Approximate values from a learned model for materials that may not exist:

With ML-r2SCAN+rVV10, we obtain for amorphous Hf–W–O (19.8 at.% Hf, 10.2 at.% W and 70.1 at.% O) (remark: a learned potential made the glass) an E_form of -3.10 eV per atom.

With ML-r2SCAN, we obtain for the (1 0 0) surface plane of LiAlTiO₄ in #91 a VBM depth below vacuum of 6.45 eV.

Calculations on Cmce KO(110) on F-43m GaAs(100), fit 2 with ML-r2SCAN+rVV10 with HSE06 band edges yield a valence band discontinuity ΔE_v (positive if higher in the film) of -1.32 eV.

With ML-HSE06, we obtain for the (0 1 1) surface plane of Sr₂FeAlO₅ in #46 (from the bulk band edges) a VBM depth below vacuum of 4.93 eV.

With ML-r2SCAN+rVV10, we obtain for Rb₄NiP₂Se₈ in #2 a conduction-band effective mass of 2.66 mₑ.

With ML-r2SCAN, we obtain for the La₅Si₃–Cd₂SeTe(001) interface an energy per unit interface area of -1.85 J m-2.

With ML-r2SCAN, we obtain for Nb2Cr3Al in P63/mmc a free-carrier plasma frequency of 3.04 eV.

Calculations on ZrV2B6 in P6/mmm with ML-r2SCAN yield a ΔH_f of -0.81 eV per atom.

Calculations on Li(110) on top of HfSiO₄(100) with ML-r2SCAN+rVV10 with HSE06 band edges yield an n-type Schottky barrier of 1.63 eV.

With ML-r2SCAN, we obtain for W₂₄N₄₇Cl in #113 an estimated band gap E_g of 0.04 eV.

Calculations on AgTiBO₄ in #82 with ML-HSE06 yield a clamped-ion dielectric permittivity ε(∞) of 3.61.

Calculations on Sr₁₆ZnCu₃O₂₀ in #12 with ML-HSE06 yield an estimated band gap E_g of 3.34 eV.

With ML-r2SCAN+rVV10, we obtain for monolayer antimonene on TaC(100) an unrelaxed work of separation W_sep of 0.86 J m-2.

Calculations on the (0 0 1) surface plane of SiH₄Te in #38 (from the bulk band edges) with ML-r2SCAN yield a VBM depth below vacuum of 5.43 eV.

Calculations on the TaV₂–Si(111) interface, with segregated P with ML-r2SCAN with HSE06 band edges (remark: this method failed a lab check) yield an n-type Schottky barrier of 0.45 eV.

With ML-HSE06, we obtain for Sc8C3P4 in R-3m an estimated band gap E_g of 0.00 eV.